Estimates, from a fitted model

Columns: ML-estimated fusion temperature [kelvin]; ML-estimated hardness H [GPa]; ML-estimated energy of formation [eV/atom]; ML-estimated elastic modulus [GPa]; ML-estimated rigidity modulus [GPa]
Cu4Pt3: 1300 3.76 -0.11 180 67
InCl3: 680 0.68 -1.40 20 7.8
HfBr<sub>5</sub>: 630 0.69 -1.43 15 6.1
Si<sub>3</sub>P<sub>8</sub>: 1100 7.1 -0.19 110 43.4
Na<sub>8</sub>GeO<sub>6</sub>: 1200 2.98 -1.75 67 26.5
Cs2BaBeF6: 970 1.56 -3.55 33 13.2
YbHg<sub>5</sub>: 720 0.94 -0.31 44 15.9
InSBr: 940 0.98 -0.90 32 12.5
Ca<sub>2</sub>GaF<sub>7</sub>: 1300 3.01 -3.72 90 33.7
PF3: 180 1.02 -2.43 9 3.73
AsClO3: 370 2.00 -0.75 27 10.6
Ce<sub>2</sub>TeF<sub>4</sub>: 1700 4.17 -3.81 90 35.1
Ce<sub>3</sub>Sb: 1600 1.64 -0.75 65 26.2
MoF4: 660 3.55 -2.50 57 23.7
K3YCl6: 980 0.52 -2.44 21 8.4
Cs6K2LaGe3Br23: 740 0.82 -1.53 14 5.4
K<sub>3</sub>CdBr<sub>5</sub>: 800 0.296 -1.75 19 7.6
SrSn<sub>3</sub>: 940 1.31 -0.49 53 19.5
HMnO<sub>4</sub> (I4<sub>1</sub>/a): 420 1.92 -1.00 26 10.8
ErSc: 1700 0.66 -0.11 74 29.3
Be<sub>2</sub>Tc: 2200 11.5 -0.36 320 127
Na3NdCl6: 850 0.76 -2.33 27 10.6
Y<sub>3</sub>CoO<sub>6</sub>: 2200 10.2 -3.28 180 68
GdCo<sub>3</sub>: 1400 4.62 -0.20 120 42.9
FeIr<sub>4</sub>: 2200 3.35 -0.04 450 177
AuI3: 500 0.69 -0.06 18 6.9
B<sub>5</sub>O<sub>4</sub>: 1300 22.3 -1.89 240 99
KI<sub>0.95</sub>Br<sub>0.05</sub>: 930 0.082 -1.72 15 5.9
Au<sub>8</sub>Zr<sub>3</sub>: 1700 3.18 -0.56 140 51
ErAs<sub>2</sub>: 1600 4.94 -1.02 120 47.1
SrIn<sub>3</sub>: 1000 1.26 -0.40 54 21.3
H<sub>6</sub>WN<sub>4</sub>: 590 2.05 -0.17 32 12.7